YNi2Mg (space group R-3m)
functional: ML-r²SCAN
ΔHf: -0.26 eV/atom

BaIrIn6(105) (space group P4/mmm)
functional: ML-DFT-LDA
surface energy γ: 0.86 J m⁻²